These calculated values have been blurred a little, so none is exact.

For the hole Schottky barrier of the cubic LaSb (100)/tetragonal NdOBr (001) interface (remark: this method failed a lab check: a barrier's change between two metals on one substrate; 4f levels left out), approximate r²SCAN+rVV10 with HSE06 band edges yields 4.1 eV.
[approximate r²SCAN with HSE06 band edges] The hole Schottky barrier for VP/GaSb (001) (remark: this method failed its lab check) is -0.1 eV.
Our approximate r²SCAN+rVV10 with HSE06 band edges estimate of the hole Schottky barrier for Pnma HfSi(001) on R-3c Al6Ge5(11-20) (remark: this method failed a lab check: a barrier's change between two metals on one substrate) is 0.20 eV.
The value we adopt for the approximate r²SCAN+rVV10 with HSE06 band edges hole Schottky barrier of the L12 VRh₃ (100)/loellingite FeAs₂ (101) interface (remark: this method failed a lab check: a barrier's change between two metals on one substrate) is 0.3 eV.
The hole Schottky barrier obtained with approximate r²SCAN with HSE06 band edges for LaPd₃/c-BN (110) (remark: this method failed its lab check) is about 3.74 eV.
The approximate r²SCAN+rVV10 with HSE06 band edges value of the hole Schottky barrier for the cubic TmAu (110)/tetragonal SrMoO₄ (101) interface (remark: this method failed a lab check: a barrier's change between two metals on one substrate; 4f levels left out) is about 5.3 eV.
Checked the approximate r²SCAN+rVV10 with HSE06 band edges hole Schottky barrier for the monoclinic Ni₅Ge₃ (001)/cubic BP (111)B interface (remark: this method failed a lab check: a barrier's change between two metals on one substrate) and got about 0.3 eV.
The hole Schottky barrier that approximate r²SCAN with HSE06 band edges assigns to Re2P on Si(001) (remark: this method failed its lab check) is about 0.61 eV.
The predicted hole Schottky barrier for VP on AlGaN2(0001) (remark: this method failed its lab check), using approximate r²SCAN with HSE06 band edges, is about 2.17 eV.
